These calculated values have been blurred a little, so none is exact.

Q: What is the approximate r2SCAN vacancy–solute binding energy (positive values indicate attraction) for vacancy-mediated vanadium diffusion on the Pt sublattice in fcc platinum (Fm3̄m) (remark: In r2SCAN the guest polarises the host, so that the supercell has 14 Bohr magnetons at the lowest form, and 4 at the saddle)? A: 0.1 eV.
Result for Hg₀.₁₂₅Mg₀.₈₇₅S₀.₁₈₇₅Se₀.₅Te₀.₃₁₂₅/cadmium selenide, strained to ZnTe (001), approximate HSE06+SOC level, E_v(Hg₀.₁₂₅Mg₀.₈₇₅S₀.₁₈₇₅Se₀.₅Te₀.₃₁₂₅) - E_v(CdSe): about -0.2 eV.
The approximate HSE06 result for the charge-state transition level (3+/1+) under the CBM of the Hf_Al-C_N associate in w-aluminum nitride is about 5.74 eV.
The short answer is that the approximate r2SCAN E(impurity at interface) − E(impurity in bulk Si) for Pb_Ge or Pb_Si at the Si₀.₇₅Ge₀.₂₅/Si(001) interface (sheet concentration of 0.84×10¹⁴ atoms/cm²) (remark: the alloy is an ordered stand-in) is -0.03 eV.
Method: approximate HSE06; property: E_b (neutral pair from neutral constituents, energy cost of separating the pair); structure: Al on Ga's site next to Sn on Ga's site in beta-Ga2O3 (C2/m); value: about -0.2 eV.
